{"compound": "gallium-antimony-selenium glass (13 at.% Ga, 10 at.% Sb and 77 at.% Se)", "method": "ML-r²SCAN+D3", "remark": "a learned potential made the glass", "estimated E_gap (excl. tail states) [eV]": 1.17}
{"compound": "K2SnTe3O12", "space_group": "R-3m", "method": "ML-r²SCAN", "hole effective mass [mₑ]": 3.3}
{"compound": "AcSc₃Hf₂Ta₂N₁₀", "space_group": "Amm2", "system": "(100) slab", "method": "ML-r²SCAN", "E_vac − E_VBM [eV]": 3.38}
{"compound": "monoclinic hafnium trisulfide (001)/trigonal lanthanum oxyselenide (0001) heterojunction", "method": "ML-r²SCAN+rVV10 with HSE06 band edges", "ΔEv (HfS₃ relative to La₂O₂Se) [eV]": -1.53}
{"compound": "CsB(NH2)4", "space_group": "P4/n", "system": "(001) surface, from the bulk band edges", "method": "ML-HSE06", "E_vac − E_VBM [eV]": 5.24}
{"compound": "Sn3SbP2", "space_group": "I4/mmm", "method": "ML-r²SCAN", "bulk modulus B [GPa]": 70}
{"compound": "silica(001) (P4₁2₁2)/tetragonal cadmium tin arsenide (110) heterojunction", "method": "ML-r²SCAN+rVV10 with HSE06 band edges", "ΔEv (SiO₂ relative to CdSnAs₂) [eV]": -3.72}
{"compound": "Pm-3m LaZn(100) on P63mc CdSe(11-20)", "method": "ML-r²SCAN+rVV10 with HSE06 band edges", "remark": "this method failed a lab check", "n-type SBH [eV]": -0.32}
{"compound": "PbLa₂O₄", "space_group": "R-3m", "method": "ML-HSE06", "ε∞": 4.87}
{"compound": "HfGe₂N₄", "space_group": "Pbam", "method": "ML-r²SCAN", "G [GPa]": 117}
{"compound": "bilayer RhS", "method": "ML-r²SCAN+rVV10", "remark": "this method failed a lab check", "work of separation W_sep [J m⁻²]": 0.521}
{"compound": "PtCa", "space_group": "P21/m", "system": "(20-1) surface", "method": "ML-r²SCAN", "energy of adsorption of H₂O (r²SCAN meta-GGA) [eV]": -0.82}
{"compound": "NbCr₂ on top of 4H-SiC(0001)", "method": "ML-r²SCAN", "specific interfacial energy [J m⁻²]": 1.83}
{"compound": "Sr2PtRh2", "space_group": "Immm", "method": "ML-r²SCAN", "ωp [eV]": 4.35}
{"compound": "Si₃₂.₇Sr₃.₆O₅₂.₈N₁₀.₈ glass", "method": "ML-r²SCAN", "remark": "a learned potential made the glass", "static relative permittivity εr": 5.66}
{"compound": "osmium(0001) in contact with N-terminated ε-Fe2N-type ditantalum nitride (0001)", "method": "ML-r²SCAN+rVV10", "remark": "this method failed a lab check", "W_sep [J m⁻²]": 2.97}